compound; symmetry; case; theory; remark; result
BaIn2Se4; Fddd; La on Ba's site, in the growth that favours it most; ML-r²SCAN+rVV10 with HSE06 band edges; further charges may be stable; formation energy for E_F in the middle of the band gap -0.07 eV
Pt3Nb on amorphous Al2O3; -; -; ML-DFT-r2SCAN; "a learned potential made the glass; this method failed a lab check"; effective gate work function φ_m,eff 4.89 eV